Surrogate-model predictions

formula & method & remark & result \\
\hline
film of hexagonal LiPd (10$\bar{1}$1) on hexagonal LaGa$_2$ (0001) & ML-predicted r2SCAN+rVV10 & - & work of separation per unit area 2.44 J m-2 \\
film of cubic ZrN (100) on tetragonal ZrO$_2$ (001) & ML-predicted r2SCAN+rVV10 & this method failed a lab check: work of separation & work of separation per unit area 1.97 J m-2 \\
film of TaN (10$\bar{1}$0) (P$\bar{6}$2m) on tetragonal YPO$_4$ (110) & ML-predicted r2SCAN+rVV10 & this method failed a lab check: work of separation & work of separation per unit area 2.43 J m-2 \\
film of cubic SrHg (110) on L12 HfIr$_3$ (111) & ML-predicted r2SCAN+rVV10 & - & work of separation per unit area 2.53 J m-2 \\
film of cubic SrTl (110) on monoclinic TaAs$_2$ (20$\bar{1}$) & ML-predicted r2SCAN+rVV10 & - & work of separation per unit area 1.84 J m-2 \\
film of AlB2-type ThNi$_2$ (10$\bar{1}$0) on hexagonal LaZn$_5$ (0001) & ML-predicted r2SCAN+rVV10 & - & work of separation per unit area 3.71 J m-2 \\
film of tetragonal V$_3$B$_2$ (110) on fcc Rh (111) & ML-predicted r2SCAN+rVV10 & - & work of separation per unit area 6.04 J m-2 \\
Fm-3m HfN(100) on I4/m Nb5Se4(110) & ML-predicted r2SCAN+rVV10 & - & work of separation per unit area 1.55 J m-2 \\
film of fcc Pt (111) on orthorhombic YGe$_3$ (021) & ML-predicted r2SCAN+rVV10 & - & work of separation per unit area 3.67 J m-2 \\
film of C49 ZrSi$_2$ (010) on tetragonal TiAl (001) & ML-predicted r2SCAN+rVV10 & - & work of separation per unit area 5.15 J m-2 \\
film of hexagonal WC (10$\bar{1}$1) on cubic SrTl (110) & ML-predicted r2SCAN+rVV10 & - & work of separation per unit area 2.08 J m-2 \\
P42/mnm MoO2(100) on Pnnm CaCl2(010) & ML-predicted r2SCAN+rVV10 & this method failed a lab check: work of separation & work of separation per unit area 0.61 J m-2 \\
film of tetragonal MgAs$_4$ (100) on cubic MgSe (100) & ML-predicted r2SCAN+rVV10 & - & work of separation per unit area 0.3 J m-2 \\
film of cubic Li$_2$S (110) on orthorhombic LaScO$_3$ (100) & ML-predicted r2SCAN+rVV10 & - & work of separation per unit area 1.27 J m-2 \\
Pm-3m NbIr3(111) on R-3 In6WO12(0001) & ML-predicted r2SCAN+rVV10 & this method failed a lab check: work of separation & work of separation per unit area 1.85 J m-2 \\
film of rock-salt HoAs (100) on monoclinic MoO$_2$ (10$\bar{1}$) & ML-predicted r2SCAN+rVV10 & - & work of separation per unit area 1.29 J m-2 \\
Pbam Y4C5(010) on P-62m Pd2Si(0001) & ML-predicted r2SCAN+rVV10 & - & work of separation per unit area 2.89 J m-2 \\
film of CsCl-type LiTl (100) on hexagonal AlN (10$\bar{1}$0) & ML-predicted r2SCAN+rVV10 & this method failed a lab check: work of separation & work of separation per unit area 1.6 J m-2 \\
film of cubic ScAl$_3$ (110) on orthorhombic Cr$_3$C$_2$ (100) & ML-predicted r2SCAN+rVV10 & - & work of separation per unit area 3.55 J m-2 \\
film of orthorhombic AlGaN$_2$ (010) [wurtzite (10-10)] on monoclinic ScNbO$_4$ (010) & ML-predicted r2SCAN+rVV10 & - & work of separation per unit area 1.74 J m-2 \\
AgMg(110) on MgTiO3(10−14) (ilmenite structure) & ML-predicted r2SCAN+rVV10 & this method failed a lab check: a work of adhesion's change between two substrates & interface separation energy 0.82 J m-2 \\
film of trigonal BaZnO$_2$ (10$\bar{1}$0) on tetragonal ScPO$_4$ (100) & ML-predicted r2SCAN+rVV10 & - & work of separation per unit area 1.51 J m-2 \\
film of rhombohedral Pd$_{20}$Te$_7$ (01$\bar{1}$2) on orthorhombic BiTi$_8$O$_7$ (010) & ML-predicted r2SCAN+rVV10 & - & work of separation per unit area 2.08 J m-2 \\
film of fcc Al (100) on tetragonal CaHI (001) & ML-predicted r2SCAN+rVV10 & this method failed a lab check: work of separation & work of separation per unit area 0.21 J m-2 \\